Neural-network predictions for real and hypothetical materials

When TiN (001) on top of VSi-terminated V3Si (001) (A15 structure) is calculated with ML-r2SCAN+rVV10 (remark: this method failed a lab check), the work of separation is 2.71 J/m².

When Cu (111) on top of Si3N4 (10−10) (β-silicon nitride structure) is calculated with ML-r2SCAN+rVV10 (remark: this method failed a lab check), the work of separation is 1.94 J/m².

When Ir(111) on MgGa2O4(001) (spinel structure) is calculated with ML-r2SCAN+rVV10 (remark: this method failed a lab check), the work of separation is 1.03 J/m².

We ran ML-r2SCAN+rVV10 on Os(0001) on Hf-ended SrHfO3(010) (orthorhombic perovskite structure) (remark: this method failed a lab check) and found that its work of separation is 1.61 J/m².

We ran ML-r2SCAN+rVV10 on Ir (001) on top of V-terminated V2AlC (0001) (211 MAX structure) (remark: this method failed a lab check) and found that its work of separation is 6.59 J/m².

When Ag(111) on Pt2Si(112) (ThH2 structure) is calculated with ML-r2SCAN+rVV10 (remark: this method failed a lab check), the work of separation is 2.43 J/m².

We ran ML-r2SCAN+rVV10 on Pt(111) on Si2N2O(110) (sinoite structure) (remark: this method failed a lab check) and found that its work of separation is 1.95 J/m².

We ran ML-r2SCAN+rVV10 on TiAl (101) on top of LiYF4 (101) (scheelite structure) (remark: this method failed a lab check) and found that its work of separation is 0.66 J/m².

When Mo (110) on top of NiSi2 (110) (fluorite structure) is calculated with ML-r2SCAN+rVV10 (remark: this method failed a lab check), the work of separation is 4.24 J/m².

When TiN (001) on top of Mg-terminated KMgF3 (001) (cubic perovskite structure) is calculated with ML-r2SCAN+rVV10 (remark: this method failed a lab check), the work of separation is 0.72 J/m².

We ran ML-r2SCAN+rVV10 on RuAl (110) on top of ThO2 (110) (fluorite structure) (remark: this method failed a lab check) and found that its work of separation is 1.25 J/m².

We ran ML-r2SCAN+rVV10 on Au (111) on top of Ca-terminated CaZrO3 (010) (orthorhombic perovskite structure) (remark: this method failed a lab check) and found that its work of separation is 0.86 J/m².

When Na (110) on top of Ti-terminated Ti2SnC (0001) (211 MAX structure) is calculated with ML-r2SCAN+rVV10 (remark: this method failed a lab check), the work of separation is 1.45 J/m².

We ran ML-r2SCAN+rVV10 on TiAl (101) on top of Zr-terminated ZrB2 (0001) (aluminium diboride structure) (remark: this method failed a lab check) and found that its work of separation is 3.87 J/m².

We ran ML-r2SCAN+rVV10 on Cr(110) on BaO-ended BaTiO3(001) (cubic perovskite structure) (remark: this method failed a lab check) and found that its work of separation is 0.84 J/m².

We ran ML-r2SCAN+rVV10 on TiN (001) on top of PtCoO2 (11−20) (delafossite structure) (remark: this method failed a lab check) and found that its work of separation is 2.42 J/m².